{"compound": "tetragonal Mg₁₄Al₂Cr₇Ga₁₄Rh₂₈", "space_group": "P4/mmm", "method": "ML-r²SCAN", "stiffness coefficient c13 [GPa]": 115}
{"compound": "monoclinic Ca₃SnZr₂N₆", "space_group": "C2/m", "method": "ML-r²SCAN", "stiffness coefficient c33 [GPa]": 320}
{"compound": "NiGe/α-Ga₂O₃ (0001)", "method": "ML-r2SCAN with HSE06 band edges", "remark": "this method failed a lab check", "p-type barrier height [eV]": 3.22}
{"compound": "B28H40P2", "space_group": "P-1", "method": "ML-r2SCAN+rVV10", "predicted minimum vertical gap between the valence and conduction bands [eV]": 4.43}
{"compound": "Lu2ScTcC4", "space_group": "Immm", "method": "ML-r²SCAN", "⟨ω_ph⟩ [1/cm]": 362}
{"compound": "tetragonal LaAlAs₂", "space_group": "I-42d", "method": "ML-r2SCAN+rVV10", "phonon free energy at 200 K [meV per atom]": 6.2}
{"compound": "orthorhombic CaMnSc₂S₅", "space_group": "Pnma", "method": "ML-r²SCAN", "magnetic energy difference ΔE = E_other − E_FM (lowest-energy other order) [meV per magnetic atom]": -45}
{"compound": "tetragonal La₂PbPd₃Sb₄", "space_group": "P-4m2", "method": "ML-r²SCAN", "maximum Drude plasma frequency [eV]": 4.04}
{"compound": "tetragonal Zr₅W", "space_group": "P4/mbm", "method": "ML-LDA", "volume [Å^3/atom]": 20.2}
{"compound": "AgIn3P2Se2", "space_group": "P-4m2", "method": "ML-r2SCAN+rVV10", "stiffness coefficient c33 [GPa]": 79}
{"compound": "rhombohedral Ca₄Nb₂TeO₁₂", "space_group": "R3m", "method": "ML-r²SCAN", "energy of the next conduction band above the lowest one [eV]": 0.19}
{"compound": "monoclinic La₂Zn₂Si₃", "space_group": "C2/m", "method": "ML-r²SCAN", "real permittivity ε′ at 633 nm": 5.1}